# Properties predicted by machine learning for materials that may not exist (not calculations)

[ML-DFT (r2SCAN)] monoclinic Ba1 S4 Sn3 (space group No. 4): estimated band gap = 1.5 eV
[ML-r²SCAN+rVV10] Sb4PSe7 (space group P-3m1), (0001) surface: γ_surf = 0.2 J/m^2
[ML-r²SCAN+rVV10 with HSE06 band edges] Ti(0001)/YF₃(111) Schottky contact (remark: this method failed a lab check): electron barrier height = 2.9 eV
[ML-r²SCAN+rVV10] monoclinic C₈H₁₄N₂O₉Sr (space group No. 15), (100) surface, from the bulk band edges: ionization potential (IP) = 6.0 eV
[ML-r²SCAN+rVV10] orthorhombic Ba3 C1 F7 Lu1 O3 (space group No. 63), (010) surface: γ_surf = 0.6 J/m^2
[ML-DFT (r2SCAN)] cubic Mg1 Th1 (space group No. 221), Mg_Th + Th_Mg antisite pair, charge: 0: swap energy ΔE_swap for two nearby atoms = 0.7 eV
[ML-r²SCAN+rVV10] amorphous Zn-Ge-Sn-In-O (cation ratio Zn:Ge:Sn:In = 48:24:19:9) (remark: a learned potential made the glass): density = 5.7 g/cm³
[ML-DFT (r2SCAN)] tetragonal Cu1 Ti2 W1 (space group No. 123): plasma energy = 4.8 eV